Surrogate-model predictions

## corundum (alumina), Co interstitial defect neighboring an As substitutional on O
ML-HSE06 hybrid DFT results
binding energy (positive if they attract) (As_O(-1) + Co_i(0) → As_O–Co_i(-1)): 0.83 eV

## diamond cubic Si (Fd-3m), Al on Si's site next to interstitial Na
ML-HSE06 hybrid DFT results
binding energy (positive if they attract) (Fermi level at the conduction band's bottom): 0.57 eV

## indium phosphide, Co interstitial defect neighboring an O substitutional on P
ML-predicted HSE06 hybrid DFT results
binding energy (positive if they attract) (O_P(0) + Co_i(+1) + e⁻ → O_P–Co_i(0)): 0.67 eV

## MgO (Fm-3m), Al on Mg's site next to La on Mg's site
estimated HSE06 hybrid DFT results
binding energy (positive if they attract) (Al_Mg(+1) + La_Mg(+1) → Al_Mg–La_Mg(+2)): -0.34 eV

## monoclinic hafnium oxide (P2_1/c), Cu interstitial defect neighboring a Re substitutional on Hf
ML-estimated HSE06 hybrid DFT results
binding energy (positive if they attract) (between neutral defects): 1.18 eV

## A-type lanthanum oxide, W substitutional on La neighboring a F substitutional on O
estimated HSE06 hybrid DFT results
binding energy (positive if they attract) (F_O(+1) + W_La(+2) → F_O–W_La(+3)): 0.02 eV

## β-silicon nitride, C substitutional on Si neighboring a B substitutional on Si
surrogate HSE06 hybrid DFT results
binding energy (positive if they attract) (between neutral defects): 0.92 eV

## wurtzite GaN (P63mc), Cu on Ga's site next to Fe on Ga's site
surrogate HSE06 hybrid DFT results
binding energy (positive if they attract) (Cu_Ga(-1) + Fe_Ga(0) → Cu_Ga–Fe_Ga(-1)): 0.28 eV

## carbon (Fd-3m), N on a lattice site neighboring Co on a lattice site
ML-predicted HSE06 hybrid DFT results
binding energy (positive if they attract) (Fermi level at mid-gap): 3.02 eV

## monoclinic gallium oxide, Li interstitial defect neighboring a Cl interstitial defect
estimated HSE06 hybrid DFT results
binding energy (positive if they attract) (Cl_i(-1) + Li_i(+1) → Cl_i–Li_i(0)): 0.9 eV

## HfZrO4 (Pc), N on O's site next to Zn on Zr's site, an ordered alloy
surrogate HSE06 hybrid DFT results
binding energy (positive if they attract) (N_O(-1) + Zn_Zr(-2) → N_O–Zn_Zr(-3)): -0.33 eV

## wurtzite AlN (P63mc), Zr on Al's site next to interstitial Be
estimated HSE06 hybrid DFT results
binding energy (positive if they attract) (Zr_Al(0) + Be_i(0) → Zr_Al–Be_i(0)): 1.05 eV